Estimates, from a fitted model

For each compound: ML-estimated forbidden gap [electronvolts]; ML-estimated thermal conductivity [W/mK]; ML-estimated bulk modulus [gigapascals]
Cs2Hg0.85Zn0.15Te2 2.3 0.409 14
Mg0.26Sr0.74Sb2H2F14 6.5 1.31 16
Ba0.974Eu0.75H2.447Cl 2.1 2.02 31
Ca2.97Tm0.03Sb2 1.2 1.29 41
Ba0.69Cs0.31Fe2Se3 0.44 1.43 28
CdAu2O4 2.0 4.14 130
Sb0.12Bi1.88Te3 0.17 1.28 35
Bi3Ag15Li3SbTe15 0.54 0.268 37
Bi8Te7O5 0.29 0.93 54
CuRbGeSe3 1.5 0.68 24
Tl0.6Ag0.4Se3 1.4 0.53 23
Si0.2Ge0.8Se2O6 5.3 3.89 37
CrTl2P2S7 1.6 0.83 24
Ga3Fe2P5 0.59 6.6 100
BiTe2S4 1.1 0.86 25
Cs3Sb1.47Bi0.53Cl9 2.8 0.321 14